# Properties predicted by machine learning (not first-principles results)

Calculations on Si₂Sn₂Mo (C2/m) with ML-r²SCAN, quasi-harmonic to first order yield a mean linear thermal expansion coefficient at room temperature from r2SCAN of 9.3 ppm/°C.